ML-r²SCAN with HSE06 band edges predicts that a Se-site vacancy (V_Se) in CaY2HfSe6 (P21, no. 4) (defect formation energy minimized over growth conditions) (remark: further charges may be stable) has an E_f(q = +2, EF = E_VBM) of -0.85 eV.

ML-r²SCAN+rVV10 with HSE06 band edges gives substitutional Sb on the Se site (Sb_Se) in Sn4Se9 (Pca21, no. 29) (defect formation energy minimized over growth conditions) (remark: further charges may be stable) an E_f(q = +2, EF = E_VBM) of 0.78 eV.

ML-r²SCAN with HSE06 band edges predicts that substitutional Mg on the In site (Mg_In) in SrIn2O4 (Pnma, no. 62) (defect formation energy minimized over growth conditions) (remark: further charges may be stable) has an E_f(q = +2, EF = E_VBM) of 0.65 eV.

ML-r²SCAN with HSE06 band edges predicts that O vacancy in SrHf4(PO4)6 (R-3) (in the growth that favours it most) (remark: further charges may be stable) has an E_f(q = +2, EF = E_VBM) of -4.37 eV.